Estimates, from a fitted model

Columns: ML-estimated fundamental gap [electronvolts]; ML-estimated average atomic volume [Å³/atom]
Rb2SrTa2O7 (I4/mmm) 3.81 15.15
NaTb(SeO3)2 4.89 14.80
Ba2In1.92Ga0.08Se5 2.17 30.4
Al2NiSe4 1.32 22.0
Rb0.99Cs0.01Bi3Se5 0.47 30.9
H18OsC10Cl5 3.38 11.19
Na0.95Ag0.05I 5.14 34.0
H4Pb3C3.92V0.08Br4O4 3.13 17.48